NbPdZn2 (space group P4/mmm) by ML-r2SCAN → resistivity times mean free path along best axis 10.3 ×10⁻¹⁶ Ω m²
tetragonal LiMg2Ni6Ge5 (space group P42/mnm, #136) by ML-r2SCAN → resistivity times mean free path along best axis 12.4 ×10⁻¹⁶ Ω m²